Properties predicted by machine learning for possibly hypothetical materials (not first-principles results):

monoclinic Ba2GaGeN (No. 11), interstitial H (H(i)) / ML-r²SCAN+rVV10 with HSE06 band edges (remark: further charges may be stable) / (+/0) charge transition level above the VBM: 0.33 eV